Calculated results with some random noise added

approximate HSE06 gives the Si-Sn pair (Si<sub>Ga</sub>–Sn<sub>Ga</sub>) in monoclinic InGaZnO<sub>4</sub> [No. 10] (compositionally ordered alloy) (remark: at or just beyond a band edge in HSE06) a (2+/0) thermodynamic transition level above the valence band edge of 2.71 eV.
approximate HSE06 gives the F-vacancy pair (F<sub>O</sub>–Va<sub>Ti</sub>) in rutile TiO<sub>2</sub> (remark: sensitive to the host's soft mode; the host may rearrange around F_O–v_Ti(+1); F_O–v_Ti can rearrange into a lower defect) a (+/3-) thermodynamic transition level above the valence band edge of 0.94 eV.